Estimated by a model fitted to DFT

Substitutional Mg on the Ga site and the Mo-on-Ga substitution side by side in monoclinic Ga2O3 was studied in surrogate HSE06, where its Fermi-level-dependent binding energy at the conduction band's bottom equals 0.02 eV.

Be on the In sublattice adjacent to Mg on the In sublattice in bixbyite In2O3 was studied in estimated HSE06 (remark: shallow levels aren't counted), where its 0/-1 charge-state transition energy above the VBM equals 1.49 eV.

Within ML-HSE06, the first-neighbour pair formed by the Ta-on-Hf substitution and a single Co interstitial in monoclinic HfO2 (space group P21/c) (remark: shallow levels aren't counted) is found to have a thermodynamic 0/-1 level above the valence band of 5 eV.

A nearest-neighbor pair of interstitial K and Nb substituting for Al in wurtzite AlN was studied in surrogate HSE06, where its binding energy with pair and constituents neutral equals 1.49 eV.

Within estimated HSE06, the F_O-Na_i pair in rutile GeO2 (space group P42/mnm) is found to have a neutral-state association energy of -0.08 eV.

Within ML-predicted HSE06, Al occupying one Zr site immediately neighbouring Se substituting for O in monoclinic ZrO2 (space group P21/c) is found to have a binding energy of the +1 complex of 1.97 eV.

Within surrogate HSE06, the nearest-neighbour pair of the Nb_C substitutional defect and the Mg_Si substitutional defect in 4H-SiC (space group P63mc) (remark: shallow levels aren't counted) is found to have a +1/0 thermodynamic level below the CBM of 2.27 eV.

C on Hf's site next to Ti on Hf's site in HfSiO4 (space group I41/amd) was studied in surrogate HSE06, where its binding energy (positive if they attract) (C_Hf(-4) + Ti_Hf(-1) → C_Hf–Ti_Hf(-5)) equals -0.57 eV.

A nearest-neighbor pair of a Nb atom occupying a Cu site and Mg replacing a Cu atom in cuprite Cu2O was studied in ML-estimated HSE06, where its binding energy (positive if they attract) (Mg_Cu(+1) + Nb_Cu(+1) → Mg_Cu–Nb_Cu(+2)) equals -0.15 eV.

Si atom at an interstitial site with charge -2 in GaP (space group F-43m) (zinc-blende) was studied in ML-estimated r2SCAN, where its migration barrier equals 0.97 eV.

Within ML-predicted HSE06, the nearest-neighbour configuration of a single P atom replacing C and an interstitial Li atom in cubic diamond (C) (remark: shallow levels aren't counted) is found to have a position of the +2/0 level above the VBM of 2.85 eV.

A single Ag atom replacing Al in the first coordination shell of interstitial H in corundum (Al2O3) was studied in ML-predicted HSE06 (remark: shallow levels aren't counted), where its +2/+1 level relative to the VBM equals 0.04 eV.

Within ML-estimated r2SCAN, the +1 state of the interstitial N atom in garnet Y3Al5O12 is found to have a long-range migration barrier of 1.09 eV.

Within surrogate HSE06, the first-neighbour pair formed by Y substituting for Mg and C on the O sublattice in rock-salt MgO is found to have a binding energy (attraction positive) for C_O(+2) + Y_Mg(+1) → C_O–Y_Mg(+3) of -0.62 eV.

Substitutional Sb on the Si sublattice next to a Cr interstitial in silicon was studied in ML-estimated HSE06 (remark: shallow levels aren't counted), where its ε(+2/+1) referenced to the valence band edge equals 0.7 eV.

Within ML-predicted r2SCAN, the interstitial Ge atom, q = +2 in ZnTe (space group F-43m) (zinc-blende) is found to have a migration barrier of 0.86 eV.

The Mg_Ga substitutional defect and the Mn_Ga substitutional defect side by side in zinc-blende GaSb (space group F-43m) was studied in ML-HSE06 (remark: shallow levels aren't counted), where its -1/-2 ionization level above the VBM equals 0.41 eV.

Within ML-HSE06, substitutional niobium on the molybdenum sublattice next to a tin atom occupying a molybdenum site in bulk 2H-MoS2 (remark: shallow levels aren't counted) is found to have a E(-2/-3) − E_VBM of 1.11 eV.

Within ML-predicted r2SCAN, As migration by the interstitial mechanism in La2O3 (space group P-3m1) (hexagonal, charge +1) is found to have a migration enthalpy of 1.07 eV.

Within estimated HSE06, phosphorus on the arsenic site beside fluorine on the arsenic site in zinc-blende GaAs (space group F-43m) (remark: shallow levels aren't counted) is found to have a position of the 0/-2 level above the VBM of 1.29 eV.

Within surrogate r2SCAN, Ta_i in charge state -1 in SiGe (ordered zinc-blende) is found to have a migration barrier of 2.03 eV.

Substitutional Si on the N site adjacent to one S atom in place of a host N atom in β-Si3N4 was studied in ML-predicted HSE06, where its fixed-charge binding energy for S_N(-1) + Si_N(-1) → S_N–Si_N(-2) equals 0.3 eV.

A Fe_Sr substitution next to interstitial chromium in tetragonal SrTiO3 was studied in ML-HSE06 (remark: shallow levels aren't counted), where its +4/+3 level, VBM-referenced equals 1.2 eV.

Mg on Sn's site next to Te on O's site in tetragonal rutile SnO2 was studied in ML-HSE06 (remark: shallow levels aren't counted), where its 0/-1 ionization level above the VBM equals 2.17 eV.

Within surrogate HSE06, the 1NN complex of Ag occupying one Hf site with substitutional Fe on the Hf site in HfZrO4 (space group Pc) (an ordered alloy) is found to have a reaction energy gain for Ag_Hf(0) + Fe_Hf(0) → Ag_Hf–Fe_Hf(0) of 0.57 eV.

Within estimated HSE06, W on Ti's site next to a vacancy of O in rutile TiO2 (space group P42/mnm) is found to have a binding energy (positive if they attract) (between neutral defects) of 0.42 eV.

An extra, interstitial Na atom beside Hf on the B site in BN (space group F-43m) was studied in ML-HSE06, where its pair binding energy for a Fermi level at mid-gap equals -0.33 eV.

Within ML-estimated HSE06, the Fe_Ga-Mn_Ga pair in wurtzite GaN is found to have a binding energy of the 0 complex of 0.22 eV.

Substitutional Al on the Ge sublattice next to La replacing a Ge atom in germanium was studied in surrogate HSE06, where its neutral binding energy equals 0.91 eV.

O-site Te with an adjacent O vacancy carrying total charge 0 in wurtzite BeO was studied in ML-r2SCAN, where its kinetic barrier to long-range diffusion equals 5.33 eV.

Br interstitial [-1] in AlAs (space group F-43m) (zinc-blende) was studied in ML-r2SCAN, where its long-range migration barrier equals 1.02 eV.

Within ML-HSE06, the +3 state of Nb atom at an interstitial site in ZrSiO4 (space group I41/amd) (zircon-type) is found to have a rate-limiting migration barrier of 0.6 eV.